These calculated values have been blurred a little, so none is exact.

For amorphous Si0.9Be0.1O1.9 on Si (remark: a learned potential made the glass; this method failed its lab check), approximate r2SCAN with hybrid band edges gives the hole tunneling barrier as about 5.31 eV.
The approximate r2SCAN+rVV10 with HSE06 band edges Schottky barrier height for holes for a Sb₂Te(0001) contact on CaGeN₂(110) (remark: this method failed a lab check: a barrier's change between two metals on one substrate) is 1.98 eV.
With the approximate r2SCAN with HSE06 band edges functional, the Schottky barrier height for holes for the germanium(110)/VNi₃ interface (remark: this method failed its lab check) works out to 0.0 eV.
According to approximate r2SCAN+rVV10 with HSE06 band edges, the Schottky barrier height for holes for a HfRu(111) contact on titanium disulfide (0001) (remark: this method failed a lab check: a barrier's change between two metals on one substrate) equals about 0.40 eV.
Within the approximate r2SCAN with HSE06 band edges approximation, the Schottky barrier height for holes for the zinc sulfide (110)/tungsten disilicide interface (remark: this method failed a lab check: a barrier's change between two contacts on one III–V crystal; this method failed a lab check: a barrier's change between two nitrides or other such compounds on Si or Ge) takes the value about 2.43 eV.
For the beryllium telluride (001)/zirconium carbide interface (remark: this method failed a lab check: a barrier's change between two contacts on one III–V crystal; this method failed a lab check: a barrier's change between two nitrides or other such compounds on Si or Ge), the Schottky barrier height for holes expected from approximate r2SCAN with HSE06 band edges is about 0.5 eV.
System: a diplatinum silicide (112) contact on bismuth ferrite (112̄0) (remark: this method failed a lab check: a barrier's change between two metals on one substrate); functional: approximate r2SCAN+rVV10 with HSE06 band edges; Schottky barrier height for holes: 2.8 eV.
The approximate r2SCAN with HSE06 band edges functional places the Schottky barrier height for holes for the silicon(110)/vanadium disilicide interface, with interfacial S (remark: this method failed its lab check) at 0.87 eV.
Using approximate r2SCAN+rVV10 with HSE06 band edges, we find that the Schottky barrier height for holes for a gold(111) contact to single-layer zirconium nitride chloride (remark: this method failed a lab check: a barrier's change between two contacts, against spectra) is 2.3 eV.
The approximate r2SCAN with hybrid band edges number for the hole tunneling barrier of a-Al₀.₅La₀.₅O₁.₂₉N₀.₁₄ on top of gallium nitride (remark: a learned potential made the glass) is about -0.22 eV.
The Schottky barrier height for holes for a copper diselenide (010) contact on tribarium silicate (112) (remark: this method failed a lab check: a barrier's change between two metals on one substrate), according to approximate r2SCAN+rVV10 with HSE06 band edges, is 0.9 eV.
The short answer is that the approximate r2SCAN+rVV10 with HSE06 band edges Schottky barrier height for holes for a dirhodium phosphide (111) contact on indium monoselenide (0001) (P6̄m2) (remark: this method failed a lab check: a barrier's change between two metals on one substrate) is about 1.10 eV.
For the Schottky barrier height for holes of a Zr₂InN(0001) contact on gallium arsenate (0001) (remark: this method failed a lab check: a barrier's change between two metals on one substrate), approximate r2SCAN+rVV10 with HSE06 band edges yields about 4.80 eV.
Here the Schottky barrier height for holes for the zinc oxide (0001)/palladium ditelluride interface (remark: this method failed its lab check) is given by approximate r2SCAN with HSE06 band edges as 2.59 eV.
